Surrogate-model predictions

crystal  symmetry  system  method  remark  result
β-Si3N4  -  vacant Si site beside Li on the Si site  ML-estimated HSE06  shallow levels aren't counted  transition level above valence band (-3/-4) 3.06 eV
monoclinic ZrO2  P21/c  vacant oxygen site next to interstitial copper  ML-predicted HSE06  shallow levels aren't counted  ε(+3/+1) − E_V 3.22 eV